Estimates, from a fitted model

Columns: ML-estimated shear modulus [GPa]; ML-estimated bulk modulus B [GPa]
Pt$_{2}$Pd | 64 258
SrSiSb | 27.3 45.7
Co$_{5}$Yb | 55 127
Al0.8Co6.32Ta0.836Hf0.044 | 85 203
CaFe0.95Ni0.05Si | 41.0 67
Y0.75Er0.25 | 25.4 41.4
Ge$_{0.94}$In$_{0.06}$ | 38.2 68
Fe0.54Co0.46Sb2O4 | 22.9 55
Si0.86Ga0.14 | 54 89
P$_{0.96}$As$_{0.04}$ | 19.7 24.1
SePd$_{8}$ | 42.4 171
Mn$_{2}$B$_{2}$Pb | 69 110
Ce0.04Sc0.96 [P63/mmc] | 29.6 55
Al$_{2}$SrYb$_{2}$O$_{7}$ | 98 171
Au$_{0.94}$Fe$_{0.06}$ | 29.1 166
ZnHoFeCuO5 | 57 139